Estimates from a network trained on simulations for materials that may not exist (not calculations):

Formula  Functional  Remark  Valence offset (film less substrate) [eV]
RbH(110) [Fm-3m]/MoSe2(0001) [P6_3/mmc]  ML-r2SCAN+rVV10 with HSE06 band edges  -  0.4
PtGeSe(010) [Pca2_1]/Ba2MgWO6(100) [Fm-3m]  ML-r2SCAN+rVV10 with HSE06 band edges  -  0.9
NaInS2(10-14) [R-3m]/CuAlS2(101) [I-42d], coincidence cell 2  ML-r2SCAN+rVV10 with HSE06 band edges  -  -1.2
CuGaSe2(110) [I-42d]/NdGaO3(001) [Pnma]  ML-r2SCAN+rVV10 with HSE06 band edges  4f levels left out  3.1
NdOBr(001) [P4/nmm]/BeAl2O4(101) [Pnma]  ML-r2SCAN+rVV10 with HSE06 band edges  4f levels left out  0.1
BaO(100) [Fm-3m]/Na2S(110) [Fm-3m]  ML-r2SCAN+rVV10 with HSE06 band edges  -  0.2
InTaO4(110) [P2/c]/ZnSe(110) [F-43m]  ML-r2SCAN+rVV10 with HSE06 band edges  -  -2.4
Sr3Ti2O7(001) [I4/mmm]/AlGaN2(100) [Pmc2_1] [wurtzite (11-20)], coincidence cell 2  ML-r2SCAN+rVV10 with HSE06 band edges  -  -1.8
Pnnm FeAs2(010) on P42/nmc ZrO2(001), fit 3  ML-r2SCAN+rVV10 with HSE06 band edges  -  3.3
TbAsO4(110) [I4_1/amd]/SnO2(100) [P4_2/mnm]  ML-r2SCAN+rVV10 with HSE06 band edges  4f levels left out  -0.3
Ag2BaGeS4(001) [I-42m]/TmNiSb(100) [F-43m], coincidence cell 2  ML-r2SCAN+rVV10 with HSE06 band edges  4f levels left out  -1.1
CaGa2As2(11-20) [R-3m]/SnSe(010) [Cmcm], coincidence cell 2  ML-r2SCAN+rVV10 with HSE06 band edges  -  1.0
Cu2ZnGeSe4(101) [I-42m]/Dy2O3(110) [Ia-3]  ML-r2SCAN+rVV10 with HSE06 band edges  4f levels left out  2.2
ZrO2(111) [Fm-3m]/Te(10-10) [P3_121]  ML-r2SCAN+rVV10 with HSE06 band edges  -  -3.0
R-3m GaGeTe(0001) on Fm-3m Rb2TeCl6(110)  ML-r2SCAN+rVV10 with HSE06 band edges  -  2.3
CaP(10-10) [P-62m]/SiO2(10-10) [P3_221]  ML-r2SCAN+rVV10 with HSE06 band edges  -  4.6
Imm2 SrSi6N8(010) on P-3m1 CaMg2As2(10-11)  ML-r2SCAN+rVV10 with HSE06 band edges  -  -1.4
MgCl2(0001) [P-3m1]/Se(10-10) [P3_121]  ML-r2SCAN+rVV10 with HSE06 band edges  -  -3.6
BAs(110) [F-43m]/Ca3SnO(100) [Pm-3m], coincidence cell 2  ML-r2SCAN+rVV10 with HSE06 band edges  -  -1.2
ZnAl2Se4(100) [I-4]/Ge(100) [Fd-3m], coincidence cell 4  ML-r2SCAN+rVV10 with HSE06 band edges  -  -1.7
CdP2(100) [Pna2_1]/CuPN2(101) [I-42d]  ML-r2SCAN+rVV10 with HSE06 band edges  -  0.4
Ge2As2Te5(0001) [P-3m1]/GeSe(100) [Pnma]  ML-r2SCAN+rVV10 with HSE06 band edges  -  0.2
CaO2(001) [I4/mmm]/PbTiO3(100) [Pm-3m]  ML-r2SCAN+rVV10 with HSE06 band edges  -  -0.4
F-43m CdSe(110) on Immm RbO(011), fit 2  ML-r2SCAN+rVV10 with HSE06 band edges  -  -1.2
AlN(0001)B [P6_3mc]/V2O5(001) [P2_1/m]  ML-r2SCAN+rVV10 with HSE06 band edges  -  1.3
Ia-3 Y2O3(110) on C2/c LuNbO4(010)  ML-r2SCAN+rVV10 with HSE06 band edges  -  0.7
Pm-3m LaAlO3(110) on P-3m1 TiS2(0001)  ML-r2SCAN+rVV10 with HSE06 band edges  -  -1.3
R-3m SrNiF6(11-20) on P21/c As2Se3(010)  ML-r2SCAN+rVV10 with HSE06 band edges  -  -3.1
ZnO(11-20) [P6_3mc]/Sr3SiO(010) [Pnma]  ML-r2SCAN+rVV10 with HSE06 band edges  -  -2.8
F-43m ZnS(110) on P21 Te2O5(001)  ML-r2SCAN+rVV10 with HSE06 band edges  -  2.0
P21/c La2Si2O7(011) on R-3m CdCN2(01-12), fit 2  ML-r2SCAN+rVV10 with HSE06 band edges  -  -1.2
NaRhO2(0001) [R-3m]/Sr2B2O5(001) [P2_1/c]  ML-r2SCAN+rVV10 with HSE06 band edges  -  2.8